# A fitted model's guesses for real and hypothetical materials

Calculations on Ni2Ag3Au in Cmmm with ML-r²SCAN yield a C66 of 44.9 GPa.

With ML-r2SCAN and PBEsol+U, we obtain for monoclinic Ga2MnTeS3 in P2/m a C66 of 20.2 GPa.

Calculations on monoclinic ordered La2PTe0.5Se0.5 in P2/m with ML-r2SCAN+rVV10 yield a C66 of 38.7 GPa.

Calculations on triclinic Ni3Cu2Te3 in P-1 with ML-r²SCAN yield a C66 of 29.1 GPa.

With ML-r²SCAN, we obtain for monoclinic Au4Si in C2/m a C66 of 24.9 GPa.

With ML-r²SCAN, we obtain for tetragonal Nb2EuO6 in P4/mmm a C66 of 74.1 GPa.

Calculations on orthorhombic Zn2MoLa3 in Cmmm with ML-r²SCAN yield a C66 of 19.6 GPa.

With ML-r2SCAN+U, we obtain for monoclinic ScNiTa2O6 in Pc a C66 of 92.3 GPa.

With ML-r²SCAN, we obtain for tetragonal AlZnIr2Fe2Ti2 in P-4m2 a C66 of 56.0 GPa.

With ML-r²SCAN, we obtain for Y2Rh2Al in P4/mmm a C66 of 44.9 GPa.

With ML-r2SCAN+U, we obtain for MnGeF6 in P21/c a C66 of 28.6 GPa.

Calculations on monoclinic PuBiCa2O6 in Cm with ML-r2SCAN+U yield a C66 of 38.0 GPa.